Machine-learning estimates, not calculations

The Ta_Hf-Ti_Hf complex in monoclinic HfO2 was studied in ML-predicted HSE06, where its binding energy (positive if they attract) (Ta_Hf(-1) + Ti_Hf(-2) → Ta_Hf–Ti_Hf(-3)) equals -0.31 eV.
C substituting for Hf with substitutional Ge on the Zr site as its nearest neighbour in HfZrO4 (space group Pc) (an ordered alloy) was studied in ML-predicted HSE06, where its binding energy (positive if they attract) (C_Hf(0) + Ge_Zr(-2) → C_Hf–Ge_Zr(-2)) equals 1.09 eV.
Within surrogate r2SCAN, interstitial platinum diffusion in Si3N4 (space group P63/m) (β-phase, charge +1) is found to have a migration barrier of 0.52 eV.
Within ML-predicted r2SCAN, Hf migration by the interstitial mechanism in BeO (space group P63mc) (wurtzite, charge +4) is found to have a kinetic barrier to long-range diffusion of 2.91 eV.
Within estimated HSE06, one B atom in place of a host Si atom paired with one Mn atom in an interstitial position at nearest-neighbour distance in hafnon, HfSiO4 (remark: shallow levels aren't counted) is found to have a transition level above valence band (+1/0) of 3.9 eV.
Within ML-predicted HSE06, a complex of a B atom occupying a Si site and interstitial Cu in α-quartz SiO2 (remark: shallow levels aren't counted) is found to have a position of the 0/-2 level above the VBM of 6.86 eV.
Within estimated HSE06, Ag on the C site paired with substitutional Pt on the C sublattice in diamond (remark: shallow levels aren't counted) is found to have a position of the -1/-2 level above the VBM of 4.24 eV.
A nearest-neighbor pair of Zr in place of one B atom and a Sn_B substitution in BN (space group F-43m) was studied in ML-estimated HSE06, where its binding energy of the -1 complex equals 1.62 eV.